Estimates, from a fitted model

Columns: ML-estimated forbidden gap [eV]; ML-estimated bulk modulus [gigapascals]; ML-estimated formation enthalpy [eV/atom]; ML-estimated static dielectric constant ε(0)
ZnBi4Se0.97S6.03 is 0.96, 45.7, -0.43, 63
YbGaO3 is 3.95, 192, -3.05, 17.9
Bi2AuClO4 is 2.08, 58, -0.94, 19.9
N0.95Ni0.05 is 5.30, 7.3, 0.39, 2.94
CsHgAs0.9Ge0.1Se3 is 1.82, 17.7, -0.57, 13.3
Mn3H2Mo3O10 is 1.49, 118, -1.91, 15.4
Bi3CuGeSe7 is 0.72, 40.8, -0.33, 39.0
AlAsTeSe3 is 1.42, 21.2, -0.45, 11.9
Li2SrSnSe4 is 2.25, 32.4, -1.28, 11.9
PtClO is 1.25, 59, -0.51, 8.5
Sr(VF6)2 is 3.83, 22.5, -3.04, 5.6
KB3P2O10 is 7.81, 43.0, -2.62, 5.1
GdKSSe is 3.38, 41.9, -2.06, 11.4
MgZn4S5 is 3.85, 73, -1.18, 8.1
Sr2SbN3 (P63mc) is 1.82, 84, -0.64, 14.4
CsY(TeO3)2 is 3.64, 32.6, -2.05, 11.5
CoLiO4V is 2.14, 100, -2.16, 10.8
LiMoSe2 is 0.77, 69, -0.92, 17.3
SrAg2Ge0.98Sn0.02Se4 is 1.39, 40.5, -0.77, 13.3
CoVO4 is 1.60, 85, -1.88, 9.9
KZr0.7Mo1.3O6 is 3.62, 32.8, -2.48, 11.4
In4Bi3Se3As7 is 0.65, 34.3, -0.25, 24.1
Mn4SP6O12 is 4.31, 61, -2.01, 7.9
Rb0.8Cs0.2NbTeO6 is 3.29, 81, -2.07, 23.7
KHoSe2 is 3.17, 40.4, -1.99, 10.9
In0.2Y0.8SeBO2 is 2.90, 55, -2.51, 9.6
Hf2Mo3Pb6Se19 is 0.85, 34.1, -0.63, 39.7
Al2HgTe4 (I-4) is 1.80, 33.1, -0.50, 12.2
Pr3Si2O8I is 4.85, 103, -3.39, 12.4
SrZn7S8 is 3.31, 67, -1.19, 9.6
Lu(SbS2)2 is 1.41, 39.2, -0.94, 35.4
Gd1.92Er0.08ZnReO6 is 1.85, 166, -2.76, 19.3